Neural-network predictions for real and hypothetical materials (not first-principles results)

When a H_i center in SbSe2 in C2/m (under the most favorable growth conditions for the defect) is calculated with ML-r²SCAN+rVV10 with HSE06 band edges (remark: further charges may be stable), the formation energy for E_F in the middle of the band gap is 1.2 eV. When a (0001)-oriented surface of Mo15O42(AsO4)2 in R-3 is calculated with ML-r²SCAN, the IP is 8.7 eV. When Re in Al at 400 K is calculated with ML-r²SCAN, the Gibbs free energy of grain boundary segregation is -0.3 eV. We ran ML-r²SCAN on HfFeP in P-62m and found that its Drude plasma frequency is 2.0 eV.